A fitted model's guesses (not first-principles results).

When amorphous Mo₆₂La₈Si₅B₂₅ (at.%) is calculated with ML-DFT (r2SCAN) (remark: a learned potential made the glass), the density is 8.3 g/cc.

We ran ML-RPBE on CoPt₂Si₆ (031) (Immm) and found that its RPBE ΔE_ads(*Cl) is -0.7 eV.